Surrogate-model predictions

P6/mmm LaGa₂(0001)/Im3̄m V(110) by estimated r²SCAN+rVV10 -> W_sep 3.69 J m⁻²
Pm-3m YPd3(110) on Fm-3m HfN(100) by estimated r²SCAN+rVV10 -> W_sep 2.91 J m⁻²
Pm-3m MgAg(100) on R-3c Ni3C(10-14) by estimated r²SCAN+rVV10 -> W_sep 3.14 J m⁻²
C2 Ni₅Ge₃(110)/P6₃/mmc MnAs(101̄0) by estimated r²SCAN+rVV10 -> W_sep 2.12 J m⁻²
Im3̄m Na(110)/P6₃/m LaBr₃(101̄0) by estimated r²SCAN+rVV10 (remark: this method failed a lab check: work of separation) -> W_sep 0.42 J m⁻²
I4/m Nb5Se4(110) on I4/mcm TiSb2(110) by estimated r²SCAN+rVV10 -> W_sep 1.06 J m⁻²
Y(0001)/SiO₂(100) (rutile structure) interface by estimated r²SCAN+rVV10 (remark: this method failed a lab check: a work of adhesion's change between two substrates) -> W_sep 1.79 J m⁻²
I4₁/amd Zr₉S₂(101)/Pm3̄n Nb₃Ge(100) by estimated r²SCAN+rVV10 -> W_sep 3.76 J m⁻²
Im3̄m W(100)/Imm2 Cu₂GeTe₃(010) by estimated r²SCAN+rVV10 -> W_sep 2.84 J m⁻²
Pmmn Cu3Al(100) on R-3m RbHoSe2(10-11) by estimated r²SCAN+rVV10 (remark: this method failed a lab check: work of separation) -> W_sep 0.69 J m⁻²
Fm3̄m Ir(100)/Fm3̄m KBr(110) by estimated r²SCAN+rVV10 (remark: this method failed a lab check: work of separation) -> W_sep 0.65 J m⁻²
P6₃22 Ni₃N(0001)/R3̄m KErTe₂(0001) by estimated r²SCAN+rVV10 (remark: this method failed a lab check: work of separation) -> W_sep 0.58 J m⁻²
P3̄m1 CaMg₂N₂(101̄1)/P3̄m1 La₂O₂S(0001) by estimated r²SCAN+rVV10 -> W_sep 0.98 J m⁻²
I4̄2m V₃S(110)/Cmcm TiSi₂(001) by estimated r²SCAN+rVV10 -> W_sep 2.78 J m⁻²
R3̄ MgTiO₃(0001)/P6₃/mmc MgMoN₂(0001) by estimated r²SCAN+rVV10 -> W_sep 3.05 J m⁻²
I4/mcm Mo₅Si₃(101)/Pnna SnWO₄(010) by estimated r²SCAN+rVV10 (remark: this method failed a lab check: work of separation) -> W_sep 1.78 J m⁻²